Surrogate-model predictions

* hafnium zirconate [Pc], iodine-for-oxygen substitution neighboring a rhenium-for-zirconium substitution, an ordered alloy: ML-DFT-HSE06 (remark: shallow levels aren't counted) transition level below conduction band (+2/+1) 2.28 eV
* cubic boron monoarsenide, silver-for-boron substitution neighboring a zinc-for-boron substitution: surrogate DFT-HSE06 (remark: shallow levels aren't counted) transition level below conduction band (+1/0) 1.81 eV
* β-trisilicon tetranitride, yttrium-for-silicon substitution neighboring an interstitial chromium atom: surrogate DFT-HSE06 (remark: shallow levels aren't counted) transition level below conduction band (+1/0) 3.57 eV
* monoclinic hafnium(IV) oxide [P2₁/c], lutetium-for-hafnium substitution neighboring a manganese-for-hafnium substitution: ML-predicted DFT-HSE06 (remark: shallow levels aren't counted) transition level below conduction band (-1/-2) 3.59 eV
* monoclinic gallium sesquioxide, gallium-site vacancy neighboring the oxygen self-interstitial: ML-estimated DFT-HSE06 (remark: shallow levels aren't counted) transition level below conduction band (-1/-2) 1.72 eV
* cubic yttrium sesquioxide [Ia-3], calcium-for-yttrium substitution neighboring a chlorine-for-oxygen substitution: ML-DFT-HSE06 (remark: shallow levels aren't counted) transition level below conduction band (+3/+2) 5.49 eV
* α-calcium difluoride, boron-for-calcium substitution neighboring a sodium-for-calcium substitution: surrogate DFT-HSE06 (remark: shallow levels aren't counted) transition level below conduction band (0/-2) 1.5 eV
* monoclinic zirconium(IV) oxide, chlorine-for-oxygen substitution neighboring a hafnium-for-zirconium substitution: ML-DFT-HSE06 (remark: shallow levels aren't counted) transition level below conduction band (0/-1) 0.18 eV
* HfSiO4 [I41/amd], Al on Si's site next to a vacancy of Hf: ML-estimated DFT-HSE06 (remark: shallow levels aren't counted) transition level below conduction band (-1/-3) 5.19 eV
* wurtzite gallium mononitride, rhenium-for-gallium substitution neighboring an interstitial beryllium atom: ML-DFT-HSE06 (remark: shallow levels aren't counted) transition level below conduction band (+5/+4) 3.14 eV
* alpha-Al2O3 [R-3c], Cl on O's site next to interstitial Cu: estimated DFT-HSE06 (remark: shallow levels aren't counted) transition level below conduction band (+4/+3) 7.6 eV
* BN [F-43m], O on N's site next to Ta on B's site: ML-DFT-HSE06 (remark: shallow levels aren't counted) transition level below conduction band (+1/0) 1.57 eV
* 2H-moly disulfide, lithium-for-molybdenum substitution neighboring an interstitial hydrogen atom: ML-estimated DFT-HSE06 (remark: shallow levels aren't counted) transition level below conduction band (0/-1) 1.13 eV
* rutile tin(IV) oxide [P4₂/mnm], strontium-for-tin substitution neighboring an interstitial sodium atom: ML-estimated DFT-HSE06 (remark: shallow levels aren't counted) transition level below conduction band (0/-1) 2.01 eV